Compound & Symmetry & Method & Reflectance (λ = 550 nm) [%] \\
\hline
CeNiSi & No. 109 & ML-r²SCAN & 52.1 \\
Ca2SiIn3 & Pmm2 & ML-r²SCAN & 56.7 \\
FeCu$_6$Sb & No. 123 & ML-r²SCAN & 62.1 \\
Sc2Mn2Al & P4/mbm & ML-r²SCAN & 51.7 \\
Ba$_3$La$_3$Ge$_8$Pd$_4$ & No. 147 & ML-r²SCAN & 45.0 \\
Y2ScRh3 & P-3m1 & ML-r²SCAN & 43.5 \\
BaY$_2$Si$_4$ & No. 2 & ML-r²SCAN & 43.6 \\
Y$_8$As$_3$AlTe$_4$ & No. 166 & ML-r2SCAN+rVV10 & 26.6 \\